These calculated values have been blurred a little, so none is exact.

Approximate r2SCAN energy difference ΔE (Al site in the 2nd Al<sub>0.25</sub>Ga<sub>0.75</sub>N atomic plane minus main interfacial site) for manganese sitting on aluminum or gallium sites where the Al<sub>0.25</sub>Ga<sub>0.75</sub>N layer meets the underlying GaN(0001) (incorporated dose: 2.85x10^14 at/cm2): about 0.03 eV.
Q: What is the approximate HSE06 bulk-to-interface segregation energy ΔE<sub>seg</sub> (AlAs bulk reference) for boron sitting on aluminum or gallium sites where the AlAs layer meets the underlying GaAs(001) (incorporated dose: 1.56x10^14 at/cm2)? A: -0.16 eV.
The short answer is that the approximate HSE06+SOC E<sub>v</sub>(GaAs<sub>0.0625</sub>Sb<sub>0.9375</sub>) - E<sub>v</sub>(AlSb) for GaSb<sub>0.9375</sub>As<sub>0.0625</sub>/AlSb on a (110) InAs substrate is 0.25 eV.
In the approximate HSE06 description of the Ga<sub>i</sub>-In<sub>Ga</sub> complex in gallium(III) nitride, the association energy (energy cost of separating the pair) for neutral pair from neutral constituents is about 0.17 eV.
What does approximate r2SCAN give for the metastable double acceptor level (-/2-) above E<sub>v</sub> of the V<sub>Sc</sub>-N<sub>O</sub> complex in cubic scandia (Ia-3, cubic)? about 3.19 eV.
For B_Si at the a-Ti<sub>0.50</sub>Si<sub>0.50</sub>/Si contact (plane 5, site 4, 4 Si neighbours, sample 1), the E<sub>seg</sub> relative to the bulk at the approximate HSE06+SOC level of theory is -0.8 eV.
